Estimates from a network trained on simulations for possibly hypothetical materials

When cubic ScAg$_{4}$SbTeF in F-43m is calculated with ML-DFT-r2SCAN, the interband ε$_{2}$ averaged over 800–2500 nm is 9.1.

We ran ML-DFT-r2SCAN on orthorhombic TmPdSn in Pnma and found that its interband ε$_{2}$ averaged over 800–2500 nm is 21.8.